# Machine-learning estimates for possibly hypothetical materials (not simulated directly)

| Crystal | Space group | Method | Result |
|---|---|---|---|
| SnAlTi₄ | C2/m, monoclinic | ML-r2SCAN | stiffness coefficient c13 63 GPa |
| PdRu₂Ti₅ | I4/mcm, tetragonal | ML-r2SCAN | volume 15.6 Å^3/atom |